These calculated values have been blurred a little, so none is exact.

For reference, the approximate DFT-HSE06 transition level below conduction band (+1/-1) for a vacant hafnium site complexed with the hydrogen interstitial in zircon-type HfSiO$_4$ (remark: the host may rearrange around v_Hf–H_i(+1)) is 5.3 eV.
The approximate r2SCAN+rVV10 prediction for the work of separation of Fd-3m C(100) on P42/nmc ZrO2(001) is 3.10 J/m².
Approximate DFT-r2SCAN | Pt$_3$Re/amorphous Al$_2$O$_3$ (remark: a learned potential made the glass) | unrelaxed work of separation | 0.91 J/m²
Our approximate DFT-r2SCAN estimate of the energy relative to the main interface site (in place of Ge, in the first atomic layer of Ge) for a substitutional Te impurity (Ge or Si site) at the Ge-on-Si(111) interface (1.95×10¹⁴ atoms/cm²) is about 0.21 eV.
The entry for a vacant indium site in zinc-blende InP (F$\bar{4}$3m, #216) (remark: v_In can rearrange into a lower defect) records the approximate DFT-HSE06 transition level below conduction band (-2/-3) as about 0.38 eV.
Result for Sc in place of Al or Ga at the interface of AlN on GaN(0001) (2.85×10¹⁴ per cm²), approximate DFT-r2SCAN level, shift of the band offsets (AlN less GaN): about -0.02 eV.
As for Al on Sn's site next to Ga on Sn's site in rutile SnO2 (P42/mnm), the transition level above valence band (-1/-2) with approximate DFT-r2SCAN comes out at about 0.7 eV.
According to approximate DFT-r2SCAN, the transition level above valence band (0/-3) for a nitrogen substitutional on oxygen complexed with a vacant scandium site in cubic Sc$_2$O$_3$ (Ia$\bar{3}$, #206) equals 2.50 eV.
Approximate DFT-r2SCAN predicts the upper bound on the migration barrier (within the (1 0 0) plane) for germanium interstitial migration in θ-Al$_2$O$_3$ (charge state 0) to be 3.00 eV.
With approximate r2SCAN+rVV10 with HSE06 band edges, the electron barrier for RuAl(110) in contact with scheelite-structured CaWO$_4$(001) is 1.08 eV.
Here the conduction offset (film less substrate) for the cubic Ge(100)/tetragonal Ba$_2$ZnN$_2$(001) heterointerface is given by approximate r2SCAN+rVV10 with HSE06 band edges as 0.6 eV.
